Estimated by a model fitted to DFT

- Ta3N5(110)/Ag(001) interface: ML-predicted r2SCAN+rVV10 (remark: this method failed its lab check) interfacial cleavage energy 1.1 J/m2
- PrH2(110)/KNdTe2(10-14): ML-predicted r2SCAN+rVV10 (remark: this method failed a lab check: work of separation) work of separation (WoS) 0.7 J/m2
- ScGe(111)/MoSi2(001): ML-predicted r2SCAN+rVV10 work of separation (WoS) 2.3 J/m2
- AlP(100)/Bi2MoO6(100): ML-predicted r2SCAN+rVV10 work of separation (WoS) 1.7 J/m2
- IrSi(011)/KYS2(0001): ML-predicted r2SCAN+rVV10 (remark: this method failed a lab check: work of separation) work of separation (WoS) 0.4 J/m2
- Nb2C(201)/MgO(100): ML-predicted r2SCAN+rVV10 (remark: this method failed a lab check: work of separation) work of separation (WoS) 1.7 J/m2
- HfN(110)/TiAl(101) interface: ML-predicted r2SCAN+rVV10 (remark: this method has passed no lab check, and failed one on pairs that react) interfacial cleavage energy 3.3 J/m2
- P-4m2 Si3Ge(210) [diamond structure (310)] on Pnma MgB4(001): ML-predicted r2SCAN+rVV10 work of separation (WoS) 2.4 J/m2
- Mg2Si(110)/BaHCl(001): ML-predicted r2SCAN+rVV10 work of separation (WoS) 0.6 J/m2
- R-3c Fe2O3(01-12) on Fd-3m C(110): ML-predicted r2SCAN+rVV10 work of separation (WoS) 1.9 J/m2
- NaMgAs(101)/hexagonal MoTe2(0001): ML-predicted r2SCAN+rVV10 work of separation (WoS) 0.4 J/m2
- FeP2(101)/AlP(100): ML-predicted r2SCAN+rVV10 work of separation (WoS) 2 J/m2
- Cr2AlC(0001)/SrCaGe(100): ML-predicted r2SCAN+rVV10 (remark: this method failed a lab check: work of separation) work of separation (WoS) 1.3 J/m2
- Ru5Si3(010)/TiIr3(110): ML-predicted r2SCAN+rVV10 work of separation (WoS) 6.2 J/m2
- YSe(100)/LuPO4(110): ML-predicted r2SCAN+rVV10 (remark: this method failed a lab check: work of separation) work of separation (WoS) 0.8 J/m2
- Ba3V2O8(0001)/MgB9N(0001): ML-predicted r2SCAN+rVV10 work of separation (WoS) 0.8 J/m2
- Fm-3m LaSb(100) on P63/mmc WSe2(0001): ML-predicted r2SCAN+rVV10 (remark: this method failed a lab check: work of separation) work of separation (WoS) 0.4 J/m2
- TiAl(110)/Cu(110): ML-predicted r2SCAN+rVV10 work of separation (WoS) 3.1 J/m2
- Pm-3m ScPt3(110) on Pm-3m SrTiO3(100): ML-predicted r2SCAN+rVV10 (remark: this method failed a lab check: work of separation) work of separation (WoS) 2 J/m2
- ScPt(110)/CuInS2(110): ML-predicted r2SCAN+rVV10 (remark: this method failed a lab check: work of separation) work of separation (WoS) 1.7 J/m2
- TiAl3(112)/Fe2O3(01-12): ML-predicted r2SCAN+rVV10 (remark: this method failed a lab check: work of separation) work of separation (WoS) 2.3 J/m2
- Hf2N2S(0001)/KF(100): ML-predicted r2SCAN+rVV10 work of separation (WoS) 0.5 J/m2
- Po(100)/LiO(11-20): ML-predicted r2SCAN+rVV10 (remark: this method failed a lab check: work of separation) work of separation (WoS) 0.7 J/m2
- Fm-3m TbAs(100) on Fm-3m LiI(110): ML-predicted r2SCAN+rVV10 (remark: this method failed a lab check: work of separation) work of separation (WoS) 0.5 J/m2